Surrogate-model predictions

Within ML-predicted r2SCAN+rVV10, the Zn(0001)/TbNiSb(110) interface (remark: this method failed a lab check: work of separation) is found to have a W_sep of 1.5 J/m².
Within ML-predicted r2SCAN+rVV10, the RuS₂(100)/KNiF₃(100) interface is found to have a W_sep of 0.8 J/m².
Within ML-predicted r2SCAN+rVV10, the RbH(110)/ZnRh₂O₄(110) interface is found to have a W_sep of 2 J/m².
the TlBr(110)/KZnF₃(110) interface was studied in ML-predicted r2SCAN+rVV10, where its W_sep equals 0.6 J/m².
Within ML-predicted r2SCAN+rVV10, the YB₄(100)/YGe₃(001) interface is found to have a W_sep of 2.4 J/m².
the TiC(100)/NiTe₂(0001) interface was studied in ML-predicted r2SCAN+rVV10, where its W_sep equals 0.6 J/m².
Within ML-predicted r2SCAN+rVV10, the CaH₂(001)/Ba₃Nb₂O₈(0001) interface is found to have a W_sep of 0.6 J/m².
I4/mmm TiAl3(112) on P21/c LaTaO4(100) was studied in ML-predicted r2SCAN+rVV10 (remark: this method failed a lab check: work of separation), where its W_sep equals 1 J/m².